Estimated by a model fitted to DFT

estimated r²SCAN+rVV10 gives orthorhombic InS(010)/trigonal Ag₂BaS₂(101̄1) a work of separation of 0.63 J/m². estimated r²SCAN+rVV10 gives Fm-3m Ca(100) on Fm-3m HoS(100) a work of separation of 1.29 J/m². estimated r²SCAN+rVV10 gives cubic SrMg(111)/cubic YPd₃(111) a work of separation of 2.62 J/m². estimated r²SCAN+rVV10 predicts that Fm-3m Pt(100) on P63/mmc MoTe2(0001) (remark: this method failed a lab check: work of separation) has a work of separation of 1.69 J/m². estimated r²SCAN+rVV10 gives trigonal SiTe₂(011̄1)/rhombohedral Bi₂Te₃(0001) (remark: this method failed a lab check: work of separation) a work of separation of 0.18 J/m². estimated r²SCAN+rVV10 gives I-42m Cu2CdGeTe4(001) on I-42d AgGaSe2(101) a work of separation of 0.44 J/m². estimated r²SCAN+rVV10 predicts that monoclinic CuAl(101̄)/tetragonal BaMoO₄(001) (remark: this method failed a lab check: work of separation) has a work of separation of 1.04 J/m². estimated r²SCAN+rVV10 predicts that hexagonal LiPd(0001)/cuprite Cu₂O(110) (remark: this method failed a lab check: work of separation) has a work of separation of 2.02 J/m². estimated r²SCAN+rVV10 predicts that Fm-3m Cu(111) on Pm-3m ZrIr3(110) has a work of separation of 3.89 J/m². estimated r²SCAN+rVV10 gives monoclinic Cu₆Sn₅(100)/γ-Sr₂GeSe₄(010) (remark: this method failed a lab check: work of separation) a work of separation of 0.82 J/m². estimated r²SCAN+rVV10 gives I4/mcm W2B(101) on P63/mmc Ti2InN(0001) a work of separation of 5.4 J/m². estimated r²SCAN+rVV10 predicts that wurtzite-stannite Cu₂HgSiSe₄(010)/orthorhombic YCuS₂(001) has a work of separation of 0.46 J/m². estimated r²SCAN+rVV10 predicts that cubic LaPb₃(100)/trirutile-type MgTa₂O₆(101) (remark: this method failed a lab check: work of separation) has a work of separation of 1.06 J/m². estimated r²SCAN+rVV10 gives I4/m XeIF7(001) on P-1 HfZrO4(001) [baddeleyite (001)] a work of separation of 0.37 J/m². estimated r²SCAN+rVV10 predicts that orthorhombic PtGe₂(010)/trigonal BaMg₂Sb₂(101̄1) (remark: this method failed a lab check: work of separation) has a work of separation of 0.86 J/m². estimated r²SCAN+rVV10 gives cubic TiW(110) [bcc (110)]/hexagonal Ru(101̄0) a work of separation of 5.92 J/m².